Compound	Space group	System	Functional	Remark	Result
Hf2TeO7	P2_1/c	neutral point defect v_O, O-rich regime	ML-DFT-r2SCAN	-	formation energy 2.30 eV
Pu2BrClO2	C2	-	ML-r2SCAN+rVV10	-	hole mass 28.0 m_e
lithium gallate	Pmc2_1	-	ML-r2SCAN, quasi-harmonic to first order	-	mean linear thermal expansion at 300 K by r2SCAN 8.3 10⁻⁶/K
Cu5Si3	P-3	-	ML-DFT-r2SCAN	-	formation energy 0.04 eV/atom
Mg3Ga6Cu2Sb6Te4	P2_1	point defect Ga_Cu, at the chemical potential limit most favorable to the defect	ML-r2SCAN+rVV10 with HSE06 band edges	further charges may be stable	formation energy with Fermi level in mid gap 0.97 eV
Mg4Ta2O9	P1	-	ML-DFT-r2SCAN	-	static dielectric constant 14.2
Pb2RhF7	P21/c	-	ML-DFT-r2SCAN	-	formation energy -2.31 eV/atom
melt-quenched amorphous Si–Sb–S (34 at.% Si, 25 at.% Sb and 41 at.% S)	-	-	ML-r2SCAN+D3	a learned potential made the glass	formation energy -0.28 eV/atom
Fm-3m Mg2Si(111) on F-43m AlAs(110)	-	-	ML-r2SCAN+rVV10	this method failed a lab check	work of separation 0.73 J/m²
MnPt3	Pm-3m	-	ML-DFT-PBEsol	-	phonon-limited resistivity at 300 K 10.1 μΩ cm
Sc13Ga2	P4_2/nmc	-	ML-DFT-HSE06	-	estimated band gap 0.00 eV
K(110) on Y2Si2O7(111) (thortveitite structure)	-	-	ML-r2SCAN+rVV10 with HSE06 band edges	-	electron barrier 1.19 eV
CrTeO3	R-3	-	ML-r2SCAN+U and HSE06	-	static dielectric constant 9.6
amorphous Se59Ta35Y6 oxynitride with 6% N	-	-	ML-DFT-r2SCAN	a learned potential made the glass	estimated gap with tail states 2.94 eV
bilayer GaSiTe3	-	-	ML-r2SCAN+rVV10	this method failed a lab check	work of separation 0.271 J/m²
Cs2C13As3	P-3	(0001) surface	ML-DFT-r2SCAN	-	surface energy 0.09 J/m2